Rough figures, taken from calculations and perturbed at random

silicon, 1NN complex of N at a site normally held by Si with S occupying one Si site by approximate HSE06 → transition level for +1/0 relative to the VBM 0.82 eV
quartz (SiO2) (P3221), Ga in place of one Si atom paired with Mg on the Si site by approximate HSE06 (remark: Ga_Si–Mg_Si(-3) may not be converged) → (-2/-3) level measured from the valence band maximum 4.78 eV
4H-SiC (P63mc), one Sc atom in place of a host Si atom and a single Cl atom replacing C side by side by approximate HSE06 → thermodynamic charge transition level (-1/-2) from the valence band 2.8 eV
monoclinic ZrO2, Ga on Zr's site by approximate HSE06 (remark: the host may rearrange around Ga_Zr(+1); the host may rearrange around Ga_Zr(+2)) → +2/+1 level relative to the VBM -0.28 eV